Surrogate-model predictions

Calculations on lanthanum (001) on top of B-terminated vanadium diboride (0001) (aluminium diboride type) with estimated r²SCAN+rVV10 (remark: this method has passed no lab check, and failed one on pairs that react) yield a work of separation of 4.02 J/m2.